Surrogate-model predictions (not simulated directly):

According to ML-RPBE, the Bi$_5$Pd$_4$ (301) surface in I4/mmm, No. 139 has an adsorption energy of S by RPBE of -0.2 eV.
According to ML-r²SCAN, amorphous CoYB alloy (atomic ratio Co:Y:B = 57:24:19) (remark: a learned potential made the glass) has a formation energy of -0.1 eV/atom.
At the ML-r²SCAN level, Y$_3$Ge$_2$S in C2/m, No. 12 shows a resistivity at 300 K of 40 μΩ cm.
According to an ML model of a dielectric-dependent hybrid with spin–orbit coupling, the SrTiO$_3$/BaZrO$_3$ interface (substrate: KTa$_{0.5}$Nb$_{0.5}$O$_3$(001)) (remark: this method failed a lab check) has an electron barrier from the first layer into the second of 1.3 eV.
According to ML-r²SCAN and r²SCAN+rVV10, TlGa$_2$AlAs$_4$ in I$\bar{4}$, No. 82 has an electronic permittivity of 13.
According to ML-r²SCAN, the amorphous Al$_2$O$_3$–SbZr interface, interfacial oxygen 4.5 nm⁻² (remark: a learned potential made the glass; this method failed a lab check) has an effective work function of 4.2 eV.
At the ML-HSE06 level, Cs$_2$ThSnTe$_4$ in Cm, No. 8 shows an electronic permittivity of 7.0.
At the ML-r²SCAN level, a-In–Zn–Ga–Al–O (20.6 at.% In, 10.1 at.% Zn, 6.7 at.% Ga, 4.6 at.% Al and 58 at.% O) (remark: a learned potential made the glass) shows a static dielectric constant of 14.
At the ML-r²SCAN+rVV10 level, K2CeU2Te6 in C2/m shows a predicted band gap of 0.0 eV.
At the ML-r²SCAN+U level, GaSnTe$_6$Mo$_2$S$_2$ in P2$_1$/c, No. 14 shows a predicted band gap of 0.3 eV.
According to ML-r²SCAN+rVV10, Pb(111) on Y2SiO5(−111) (X2 oxyorthosilicate structure) (remark: this method failed a lab check) has a work of separation of 0.6 J/m².
According to an ML model of a learned potential, amorphous As50Ge21Se18Te11 has a density of 4.7 g/cm³.
At the ML-r²SCAN+rVV10 level, P-6m2 MoC(10-10) on P63mc BeO(10-10) (remark: this method failed a lab check) shows a work of separation of 0.8 J/m².
According to an ML model of the study of adsorption in HSE06+D4 (starting from r²SCAN's structures), the TiSn$_2$GeO$_6$ (10$\bar{1}$4) surface in R3m, No. 160 has an adsorption energy of H by HSE06+D4 of -0.4 eV.
At the ML-r²SCAN level, the Ca$_2$Sb$_5$As$_2$ (001) surface in P4/mmm, No. 123 shows a work function of 4.4 eV.
According to ML-r²SCAN, Hg$_2$SiO$_4$ in I$\bar{4}$2d, No. 122 has a mean lattice thermal conductivity with one isotope of each element at 300 K by the Boltzmann equation in r2SCAN of 1.6 W/(m K).